Estimated by a model fitted to DFT

| crystal | symmetry | system | theory | remark | result |
|---|---|---|---|---|---|
| monoclinic ZrO2 | P21/c | interstitial Cu next to interstitial Li | ML-HSE06 | - | binding energy (attraction positive) for Cu_i(+2) + Li_i(+1) → Cu_i–Li_i(+3) -0.2 eV |
| α-quartz SiO2 | - | single O interstitial immediately neighbouring Zn on the Si sublattice | ML-HSE06 | shallow levels aren't counted | ε(+1/0) referenced to the valence band edge 1.18 eV |